{"compound": "amorphous LaMgON (33.1 at.% La, 10.5 at.% Mg, 49.1 at.% O and 7.3 at.% N)", "method": "ML-r²SCAN+rVV10", "remark": "a learned potential made the glass", "tensile modulus [GPa]": 79}
{"compound": "Li in Cu at 650 K", "method": "ML-DFT (r2SCAN)", "grain-boundary segregation free energy ΔG_seg [eV]": -0.24}